Zn3Ir2 (space group C2/m), (011) surface by ML-r²SCAN -> work function 4.4 eV
trigonal SrMg2N2(10-11) on a tetragonal HgCdTe2(001) [zincblende (100)] substrate by ML-r2SCAN+rVV10 with HSE06 band edges -> valence offset (film less substrate) 0.2 eV
AlHg(AsO4)2 (space group No. 1) by ML-r2SCAN+U -> formation energy -1.5 eV/atom
La4InSnBi2Se4 (space group No. 8) by ML-r2SCAN+rVV10 -> predicted band gap 0.0 eV
interface of PbTi0.25Ge0.75O3 with AgSbO3 on NaSbO3(001) by an ML model of a dielectric-dependent hybrid+SOC (remark: this method failed a lab check) -> electron barrier from the first layer into the second -2.0 eV
Tl(0001)/ML MoSSe (S side down) junction by ML-r2SCAN+rVV10 with HSE06 band edges (remark: this method failed a lab check) -> electron barrier 0.2 eV
VS2/ML SnO junction by ML-r2SCAN+rVV10 -> unrelaxed work of separation 0.3 J/m²
film of Cu(111) on GaPO4(01−12) (berlinite structure) by ML-r2SCAN+rVV10 (remark: this method failed a lab check) -> work of separation 0.9 J/m²
Cs6CaTe6Pb2O18 (space group No. 36) by ML-r²SCAN -> formation energy -1.6 eV/atom
ordered InSb0.125As0.875 (space group No. 216), at 300 K by ML-r²SCAN -> isotopically pure lattice thermal conductivity 17 W/(m K)
SrO2·8H2O (space group No. 13) by ML-r²SCAN -> shear modulus 13 GPa
Pb2Bi3 (space group No. 11) by ML-r2SCAN+rVV10 -> plasma frequency 3.7 eV
Pt2Si (space group No. 136), (110) surface by ML-r²SCAN -> work function 5.1 eV
Nb2Mn4Sn3 (space group C2/m), Mn and Sn on each other's sites, charge: 0 by ML-r²SCAN -> energy to exchange two nearby atoms 1.0 eV
amorphous Al57Zn34B9 oxynitride with 60% N by ML-r2SCAN+rVV10 (remark: a learned potential made the glass) -> formation energy -1.6 eV/atom
C12H13NO6 (space group P-1) by ML-r²SCAN -> mean lattice thermal conductivity with one isotope of each element at 300 K by the Boltzmann equation in r2SCAN 1.5 W/(m K)
amorphous Al0.6Hf0.4O1.24N0.31 on Si by ML-r2SCAN with hybrid band edges (remark: a learned potential made the glass; this method failed a lab check) -> electron barrier 1.3 eV
MnCo6Au (space group Fm-3m) by ML-r²SCAN -> formation energy 0.1 eV/atom
RuPo2 (space group No. 58), point defect F(Po) by ML-r2SCAN with HSE06 band edges (remark: further charges may be stable) -> transition level above valence band (0/-1) 0.3 eV
NaMg3Ti7SiO16 (space group P1), (100) surface by ML-r²SCAN -> ionization energy 2.9 eV
crystalline Nb3YC4 on amorphous ZrO2 with 7 O/nm² between them by ML-r²SCAN (remark: a learned potential made the glass) -> unrelaxed work of separation 3.2 J/m²
TiFeTe4Rh2W2 (space group No. 164) by ML-r²SCAN (remark: without LO-TO splitting) -> highest zone-center phonon frequency 281 cm-1
SrZnCu4O8 (space group No. 130) by ML-r2SCAN+U -> bulk modulus 81 GPa
W5Si3/c-BN(001) interface by ML-r2SCAN with HSE06 band edges (remark: this method failed a lab check) -> electron barrier 3.0 eV